Calculated results with some random noise added

4H-SiC in P63mc, B on C's site next to Ge on Si's site | approximate HSE06 | binding energy Eb for (B_C-Ge_Si)¹⁺ from B_C¹⁺ + Ge_Si⁰ (positive if bound) 0.61 eV
β-gallium oxide in C2/m, N–vacancy complex (N_O–v_O) | approximate HSE06 | binding energy Eb for (N_O-v_O)³⁺ from N_O¹⁺ + v_O²⁺ (positive if bound) -0.24 eV
diamond cubic Si in Fd-3m, Te on Si's site next to a vacancy of Si | approximate HSE06 | binding energy Eb for EF at midgap (positive if bound) 2.55 eV